Compound  Symmetry  System  Method  Remark  Result
CaBe3C2  P6_3mc  -  ML-r²SCANh  -  energy of formation -0.1 eV/atom
a-TiSiBiNbOx (Ti:Si:Bi:Nb = 65:16:11:8)  -  -  ML-r²SCAN+rVV10  a learned potential made the glass  formation energy -3.0 eV/atom
ordered Sn0.2Si0.8Te0.8Se0.2  R3m  -  ML-DFT-r2SCAN  -  plasma frequency 1.0 eV
U6Al2Ga4Si4PdPt  P6_3mc  -  ML-DFT-r2SCAN  -  energy of formation -0.6 eV/atom
ordered CsSr0.25Ca0.75H3  F-43m  H-site vacancy  ML-DD-RSH-CAM  further charges may be stable  transition level above valence band (+1/0) 3.7 eV
crystalline SbTaN2 gate on a-Al2O3  -  -  ML-DFT-r2SCAN  a learned potential made the glass  unrelaxed work of separation 1.0 J/m²
CdSiTeO6  P312  (10-11) facet, from the bulk band edges  ML-DFT-r2SCAN  -  ionization energy 8.4 eV
InIr3Si7  R-3c  -  ML-DFT-r2SCAN  -  shear modulus 108 GPa
crystalline Sc3Zr on amorphous Al2O3 with 7 O/nm² between them  -  -  ML-DFT-r2SCAN  a learned potential made the glass  unrelaxed work of separation 2.7 J/m²
ZnAs2  P4_32_12  As-site Se, at the chemical potential limit most favorable to the defect  ML-r²SCAN with HSE06 band edges  further charges may be stable  formation energy with Fermi level in mid gap 1.3 eV
CuAl2SnO6  R3  -  ML-r²SCAN+U  -  mean electron mass 11 m_e
LiMn2Pd3  I41/amd  -  ML-DFT-r2SCAN  -  energy of formation -0.5 eV/atom
Tm2O3(110)/InP(110) heterostructure  -  -  ML-r²SCAN+rVV10 with HSE06 band edges  4f levels left out  valence offset (film less substrate) -1.9 eV
GaTaO4  P2/c  Ta interstitial  ML-r²SCAN with HSE06 band edges  further charges may be stable  transition level above valence band (0/-1) 4.5 eV
Cu2SiO4  Fddd  (001) facet  ML-r²SCAN+U  -  surface energy 0.8 J/m2
SrSnO3/KxNa1−xSbO3 (x = 0.5) heterojunction on a (001) SrZrO3 substrate  -  -  an ML model of a dielectric-dependent hybrid + spin-orbit coupling  this method failed a lab check  hole barrier from the first layer into the second -0.3 eV
CaB4O6F2  P-1  temperature: 300 K  ML-DFT-r2SCAN  -  isotopically pure lattice thermal conductivity 1.9 W/(m K)
ScZn3CoSi3Ru  Pnma  -  ML-DFT-r2SCAN  -  bulk modulus 144 GPa
LaMnGa5Ni  Immm  -  ML-DFT-r2SCAN  -  plasma frequency 3.2 eV
Sr8Al2Cd6Ni3Au2  P3m1  -  ML-DFT-r2SCAN  -  bulk modulus 37 GPa
YZrO3  Pnma  -  ML-r²SCAN+U  -  hole mass 2.0 m_e
SnBSe3S  C2/m  -  ML-r²SCAN+rVV10  -  bulk modulus 24 GPa
Mn3Cu3Mo6S11  P4/nmm  -  ML-r²SCAN+rVV10, quasi-harmonic to first order  -  mean linear thermal expansion at 300 K by r2SCAN 10 10⁻⁶/K
Nb  Im-3m  dilute Sn solute  ML-DFT-r2SCAN  -  heat of solution from its element -0.8 eV